A fitted model's guesses (not calculations).

Task: estimate the ML-r²SCAN result for Sc5Zr2Ta3Os10 (space group No. 160).
Answer: shear modulus 119 GPa

Q: What does ML-r²SCAN give for a-Ti85Y8N7 (remark: a learned potential made the glass; the modulus is about 15% above a fully relaxed glass's)?
A: The Young's modulus is 90 GPa.

Task: estimate the ML-r2SCAN+rVV10 result for a-Se44Ge29Te17Sn10 (remark: a learned potential made the glass).
Answer: Young's modulus 22.2 GPa

Task: estimate the ML-r²SCAN result for SnNb3O6 (space group R-3).
Answer: mean lattice thermal conductivity with one isotope of each element at 300 K by the Boltzmann equation in r2SCAN 4.7 W/(m K)

Q: What does an ML model of the study of adsorption in HSE06 (starting from r2SCAN's structures) give for a (0001)-oriented surface of ordered Na0.25Li0.75Al2 (space group No. 156)?
A: The adsorption energy of H by HSE06 is -0.16 eV.

Task: estimate the ML-r²SCAN result for LiCd2InS4 (space group Pmn21).
Answer: hole mass 1.21 m_e

Task: estimate the ML-r²SCAN result for HfAl2Ga2Fe6 (space group No. 123).
Answer: shear modulus 55 GPa

Task: estimate the ML-r2SCAN on a learned potential's paths result for bismuth vacancy hopping in Bi (space group No. 141) (path: the easiest).
Answer: migration barrier 0.18 eV